These calculated values have been blurred a little, so none is exact

At the approximate HSE level, C on O's site next to La on Hf's site in HfZrO4 (space group Pc) (an ordered alloy) (remark: the host may rearrange around C_O–La_Hf(+5); C_O–La_Hf(+5) may not be converged; the host may rearrange around C_O(+6); C_O(+6) may not be converged) shows a pairing energy (C_O^•••••• + La_Hf′ -> (C_O-La_Hf)^•••••, positive means attraction) of 1.78 eV.

At the approximate HSE level, Zn on Al's site next to Zn on Al's site in alpha-Al2O3 (space group R-3c) shows a pairing energy (Zn_Al^× + Zn_Al^× -> (Zn_Al-Zn_Al)^×, positive means attraction) of 0.11 eV.

According to approximate HSE, the Ba_Hf–Si_Hf center in monoclinic HfO2 (space group No. 14) (remark: the host may rearrange around Ba_Hf–Si_Hf(0); the host may rearrange around Ba_Hf(0)) has a pairing energy (Ba_Hf^× + Si_Hf^× -> (Ba_Hf-Si_Hf)^×, positive means attraction) of 2.26 eV.

At the approximate HSE level, N on C's site next to O on C's site in C (space group Fd-3m) shows a pairing energy (N_C^× + O_C^× -> (N_C-O_C)^×, positive means attraction) of 4.43 eV.